Q: What does ML-DFT (r2SCAN) give for Y$_{3}$Ni$_{4}$Sb$_{2}$ (space group C2/m, #12)?
A: The lowest principal unscreened plasma frequency is 1.58 eV.

Q: What does ML-DFT (r2SCAN) give for Sc$_{2}$RuGe (space group P2$_{1}$/m, #11)?
A: The lowest principal unscreened plasma frequency is 1.91 eV.

Q: What does ML-DFT (r2SCAN) give for Na$_{3}$Au$_{3}$Zn$_{2}$ (space group Cmcm, #63)?
A: The lowest principal unscreened plasma frequency is 3.46 eV.

Q: What does ML-DFT (r2SCAN) give for Zr6AlTe2Pt (space group I-4)?
A: The lowest principal unscreened plasma frequency is 1.60 eV.

Task: estimate the ML-DFT (r2SCAN) result for Ir₃DySi₂ (space group No. 191).
Answer: lowest principal unscreened plasma frequency 3.24 eV

Task: estimate the ML-DFT (r2SCAN) result for Sr$_{2}$YGa (space group P4mm, #99).
Answer: lowest principal unscreened plasma frequency 1.44 eV

Q: What does ML-DFT (r2SCAN) give for YbIrSn (space group P$\bar{6}$2m, #189)?
A: The lowest principal unscreened plasma frequency is 2.18 eV.

Q: What does ML-DFT (r2SCAN) give for Ca$_{2}$Zr$_{2}$Cu$_{3}$PdRu$_{2}$ (space group P4/mbm, #127)?
A: The lowest principal unscreened plasma frequency is 3.07 eV.

Q: What does ML-DFT (r2SCAN) give for Ti2SiNi11Bi6 (space group Imm2)?
A: The lowest principal unscreened plasma frequency is 1.72 eV.

Task: estimate the ML-DFT (r2SCAN) result for Nd14LaZn (space group P-6m2).
Answer: lowest principal unscreened plasma frequency 1.82 eV

Task: estimate the ML-DFT (r2SCAN) result for Ti$_{2}$Cr$_{3}$Ir (space group C2/m, #12).
Answer: lowest principal unscreened plasma frequency 2.78 eV

Task: estimate the ML-DFT (r2SCAN) result for Ca5Mg (space group P4/mmm).
Answer: lowest principal unscreened plasma frequency 4.22 eV

Q: What does ML-r²SCAN+rVV10 give for YScCaSe (space group R3m, #160)?
A: The lowest principal unscreened plasma frequency is 1.23 eV.

Q: What does ML-DFT (r2SCAN) give for ScNiPdSi$_{3}$ (space group I4/mmm, #139)?
A: The lowest principal unscreened plasma frequency is 2.55 eV.

Q: What does ML-DFT (r2SCAN) give for Sm$_{3}$Ni$_{3}$Cu (space group Cmcm, #63)?
A: The lowest principal unscreened plasma frequency is 2.39 eV.

Task: estimate the ML-DFT (r2SCAN) result for MoNi$_{6}$Re (space group P4/mmm, #123).
Answer: lowest principal unscreened plasma frequency 3.04 eV

Task: estimate the ML-DFT (r2SCAN) result for HfTiNi$_{2}$Zn$_{2}$Ga$_{2}$ (space group P$\bar{4}$m2, #115).
Answer: lowest principal unscreened plasma frequency 3.38 eV

Q: What does ML-DFT (r2SCAN) give for ZrPaPt$_{3}$Rh$_{3}$Au$_{2}$ (space group Pnma, #62)?
A: The lowest principal unscreened plasma frequency is 2.71 eV.

Task: estimate the ML-DFT (r2SCAN) result for Sr5BPt4 (space group C2/m).
Answer: lowest principal unscreened plasma frequency 1.87 eV

Task: estimate the ML-DFT (r2SCAN) result for YRh6Cu6 (space group Immm).
Answer: lowest principal unscreened plasma frequency 3.02 eV

Q: What does ML-DFT (r2SCAN) give for ordered ScSe$_{0.25}$Te$_{0.75}$ (space group Cmmm, #65)?
A: The lowest principal unscreened plasma frequency is 2.56 eV.

Q: What does ML-DFT (r2SCAN) give for Co$_{5}$ZrAu$_{4}$ (space group P4/mmm, #123)?
A: The lowest principal unscreened plasma frequency is 2.71 eV.

Q: What does ML-r²SCAN+rVV10 give for CaLa8ScSi2BiTe7 (space group C2/m)?
A: The lowest principal unscreened plasma frequency is 2.28 eV.

Q: What does ML-DFT (r2SCAN) give for BaV$_{2}$As$_{4}$ (space group Cm, #8)?
A: The lowest principal unscreened plasma frequency is 0.92 eV.

Task: estimate the ML-DFT (r2SCAN) result for Zr$_{6}$Ti$_{2}$Mn$_{4}$Fe$_{2}$Co$_{3}$ (space group P4mm, #99).
Answer: lowest principal unscreened plasma frequency 2.21 eV

Q: What does ML-DFT (r2SCAN) give for TaNbGa$_{2}$Fe$_{2}$Ge$_{9}$ (space group P6$_{3}$mc, #186)?
A: The lowest principal unscreened plasma frequency is 1.79 eV.

Task: estimate the ML-DFT (r2SCAN) result for Y$_{3}$Pd$_{7}$P$_{4}$ (space group Pbam, #55).
Answer: lowest principal unscreened plasma frequency 1.72 eV

Task: estimate the ML-DFT (r2SCAN) result for CaMgNi2Ge2 (space group P4mm).
Answer: lowest principal unscreened plasma frequency 3.76 eV

Task: estimate the ML-DFT (r2SCAN) result for Ta$_{2}$Al$_{3}$B$_{8}$C$_{3}$ (space group P2$_{1}$/m, #11).
Answer: lowest principal unscreened plasma frequency 1.57 eV

Task: estimate the ML-DFT (r2SCAN) result for SrZn$_{3}$Pd (space group P2$_{1}$/m, #11).
Answer: lowest principal unscreened plasma frequency 3.91 eV

Task: estimate the ML-DFT (r2SCAN) result for Cu$_{2}$AgSb$_{6}$ (space group C2/m, #12).
Answer: lowest principal unscreened plasma frequency 3.74 eV

Task: estimate the ML-DFT (r2SCAN) result for Ca2IrCu (space group Amm2).
Answer: lowest principal unscreened plasma frequency 1.85 eV